Estimates for ideal, clean interfaces

When La3TaO7(110) [Cmcm] on top of Ge(111) [Fd-3m] is calculated with ML-predicted r²SCAN+rVV10, the work of separation is 1.5 J/m².
When C2/m TiO(201) on P4/nmm LaCuOSe(100) is calculated with ML-predicted r²SCAN+rVV10 (remark: this method failed a lab check: work of separation), the work of separation is 2 J/m².
We ran ML-predicted r²SCAN+rVV10 on Cu15Si4(100) [I-43d] on top of ThGe(100) [Fm-3m] and found that its work of separation is 2.3 J/m².
When ZrGe2(001) [Cmcm] on top of TbMg(100) [Pm-3m] is calculated with ML-predicted r²SCAN+rVV10, the work of separation is 2.5 J/m².
We ran ML-predicted r²SCAN+rVV10 on Hf2Si(001) [I4/mcm] on top of V(100) [Im-3m] and found that its work of separation is 4.8 J/m².
We ran ML-predicted r²SCAN+rVV10 on NdMg2(111) [Fd-3m] on top of Tc(0001) [P63/mmc] and found that its work of separation is 3.1 J/m².
We ran ML-predicted r²SCAN+rVV10 on CoGa(111) [Pm-3m] on top of PaIr3(100) [Pm-3m] and found that its work of separation is 4.4 J/m².
We ran ML-predicted r²SCAN+rVV10 on P21/m TaSe3(001) on P63/mmc PdTe(10-10) and found that its work of separation is 0.4 J/m².
We ran ML-predicted r²SCAN+rVV10 on Fm-3m Pd(111) on Im-3m Fe(100) and found that its work of separation is 4 J/m².
When ScAl3(111) [Pm-3m] on top of GeO2(10-10) [P3121] is calculated with ML-predicted r²SCAN+rVV10 (remark: this method failed a lab check: work of separation), the work of separation is 2.9 J/m².
We ran ML-predicted r²SCAN+rVV10 on the Pt(111)/TaN-terminated Ta2N(10−11) interface (remark: this method has passed no lab check, and failed one on pairs that react) and found that its work of separation is 3.9 J/m².
When F-43m AlAs(100) on Pnma CaSnO3(010) is calculated with ML-predicted r²SCAN+rVV10, the work of separation is 2.4 J/m².